A fitted model's guesses for real and hypothetical materials (not calculations):

orthorhombic CaPrRuO₄ [Cmc2₁]
functional: ML-r²SCAN+rVV10
average electron effective mass: 4.0 mₑ

monoclinic SrBiCuSe₃ [P2₁/m]
functional: ML-r²SCAN+rVV10
average electron effective mass: 0.35 mₑ

triclinic Se₁₃Cl₉FN₄O₄ [P1̄]
functional: ML-r²SCAN+rVV10
average electron effective mass: 5.5 mₑ

rhombohedral Tl₂SrO₂ [R3̄m]
functional: ML-r2SCAN
average electron effective mass: 0.40 mₑ

rhombohedral Mg₃ZnF₈ [R3̄m]
functional: ML-r²SCAN+rVV10
average electron effective mass: 0.57 mₑ

trigonal Y₁₂Ge₅O₂₈ [P3̄]
functional: ML-r2SCAN
average electron effective mass: 0.57 mₑ

tetragonal Nb₃SI₄Cl₃ [I4̄]
functional: ML-r²SCAN+rVV10
average electron effective mass: 3.3 mₑ

hexagonal Rb₃In₂Br₉ [P6₃/mmc]
functional: ML-r²SCAN+rVV10
average electron effective mass: 0.51 mₑ

MgV3(SO4)6 [P1]
functional: ML-r²SCAN+U
average electron effective mass: 17.9 mₑ

Zn6GeW2S15 [I4mm]
functional: ML-r²SCAN+rVV10
average electron effective mass: 2.13 mₑ

triclinic C₂₀H₃₄N₂SrO₄P₂S₄ [P1̄]
functional: ML-r²SCAN+rVV10
average electron effective mass: 7.3 mₑ

orthorhombic Rb₃CoCl₆ [Immm]
functional: ML-r²SCAN+U
average electron effective mass: 14.0 mₑ

SrAsO3 [P-1]
functional: ML-r2SCAN
average electron effective mass: 1.89 mₑ

NaSr7Ga2SbAs6 [P-1]
functional: ML-r²SCAN+rVV10
average electron effective mass: 0.55 mₑ

cubic Co₆IO₈Br [Fm3̄m]
functional: ML-r2SCAN
average electron effective mass: 2.46 mₑ

trigonal RbBPH [P3m1]
functional: ML-r²SCAN+rVV10
average electron effective mass: 0.54 mₑ

orthorhombic PuSO₄ [Pnma]
functional: ML-r2SCAN
average electron effective mass: 17.2 mₑ

trigonal MgPbF₆ [P3̄1c]
functional: ML-r2SCAN
average electron effective mass: 0.83 mₑ

La3Ti2NbO11 [Pmc21]
functional: ML-r2SCAN
average electron effective mass: 2.25 mₑ

Ca2AgRuO6 [C2/m]
functional: ML-r²SCAN+U
average electron effective mass: 1.97 mₑ

monoclinic BaPt₂O₄ [Cm]
functional: ML-r²SCAN+U
average electron effective mass: 3.6 mₑ

orthorhombic Ba₂ZnP₂ [Ibam]
functional: ML-r²SCAN+rVV10
average electron effective mass: 0.54 mₑ

monoclinic LaAlTeO₆ [C2/c]
functional: ML-r2SCAN
average electron effective mass: 0.76 mₑ

BaCaNb4Tl4O14 [C2/m]
functional: ML-r²SCAN+rVV10
average electron effective mass: 0.56 mₑ

monoclinic PbYO(AsO₄) [C2/c]
functional: ML-r2SCAN
average electron effective mass: 0.93 mₑ

triclinic C₁₀H₉ClN₄S [P1̄]
functional: ML-r²SCAN+rVV10
average electron effective mass: 6.1 mₑ

Er2O2(SO4) [C2/c]
functional: ML-r2SCAN
average electron effective mass: 1.02 mₑ

hexagonal Ca(SH)Br [P6₃mc]
functional: ML-r²SCAN+rVV10
average electron effective mass: 0.91 mₑ

monoclinic Ti₂TaO₆ [C2/m]
functional: ML-r²SCAN+U
average electron effective mass: 1.59 mₑ

C2GeMnO6 [C2/m]
functional: ML-r²SCAN+U
average electron effective mass: 1.81 mₑ

tetragonal Ag₂InGaS₄ [I4̄]
functional: ML-r²SCAN+rVV10
average electron effective mass: 0.171 mₑ

tetragonal Na₂InIrS₄ [P4/n]
functional: ML-r2SCAN
average electron effective mass: 0.80 mₑ